Predictions of a model fitted to DFT:

We ran ML-HSE06 on Na23AgZr12O36 [P1, no. 1] and found that its predicted band gap is 4.5 eV.
We ran ML-r2SCAN on amorphous Te90Hg10 oxide (remark: a learned potential made the glass) and found that its static dielectric constant ε0 is 24.
When W(110) on Ta-ended Ta2B(001) (CuAl2 structure) is calculated with ML-r2SCAN+rVV10 (remark: this method failed a lab check), the W_sep is 5.8 J/m2.
We ran ML-r2SCAN+rVV10 on C7H6FNS [P-1] and found that its effective hole mass is 7 m_0.
We ran ML-r2SCAN+rVV10 on a learned potential's paths on diffusion of interstitial germanium in Cs2GeP2 [Ibam, no. 72] (ion charge: 3, path: the easiest) and found that its migration barrier is 0.6 eV.
When TiN(001) on ZrO2(001) (tetragonal zirconia structure) is calculated with ML-r2SCAN+rVV10 with HSE06 band edges, the Schottky barrier Φn is 0.9 eV.
When the gallium nitride/a-Dy0.8B0.2O1.5 interface is calculated with ML-r2SCAN with hybrid band edges (remark: a learned potential made the glass; this method failed a lab check; 4f levels left out), the barrier height for electrons going from the semiconductor to the insulator is 1.8 eV.
We ran ML-r2SCAN on VSb2As2O12 [R-3, no. 148] and found that its isotope-pure κph at T = 300 K, averaged over directions (BTE, r2SCAN) is 6 W m-1 K-1.